A fitted model's guesses (not calculations):

| Formula | Functional | Remark | Unrelaxed work of separation [J/m²] |
|---|---|---|---|
| largely disordered CaRe/amorphous alumina stack, with 2 interfacial O atoms per nm² | ML-DFT-r2SCAN | a learned potential made the glass | 3.32 |